Estimates, from a fitted model

# ML-estimated band gap energy [eV]; ML-estimated Young's modulus [GPa]
P0.8As0.2, 0.28 57
K2Ge3CoO8, 3.33 73
TaPr3S2O4F2 (#62), 2.52 140
Cl3N, 3.74 11
Cs3BSe3 (#11), 3.02 14
RbYbZnS3 (Cmcm), 2.55 50
Na1.8P0.2O, 2.82 60
Zn0.74Ba0.26S, 3.45 77
SrBa2Si2O7, 6.39 100
Fe0.15Cr2Cu0.85S4, 0.78 90
K2EuSiSe4, 2.24 33
Cs2Sn3Sc2Te10, 0.76 24
SbSeBr3 (#13), 2.06 17
CuHg3(SeCl2)2, 1.86 29
Bi0.85Sb0.15I, 0.43 20
Eu3Co2Sb2WO13, 2.41 130
MnC1.8O0.2S2N2, 3.94 28
BiFe2BO6, 2.14 130
Ge4P4Ru, 1.46 170
Cs2LiInI6, 2.28 16
Ga0.5Cr1.5Se3, 0.79 80
WS6GaCl6, 2.04 19
RuTe0.9Bi0.1O4, 1.36 100
In1.75Ga0.25CuS3.5, 1.57 66
AgGeS2, 2.21 49
Mn1.85Mg0.15TiSe6, 0.73 57
K3TbV2O8, 3.56 64
Ca3.5Lu0.5Sb3, 0.85 65
VSbS4, 1.06 43
MgLa2F12, 4.30 60
BaLu2SiS6, 3.13 73
NbRbCs2Se4, 2.58 16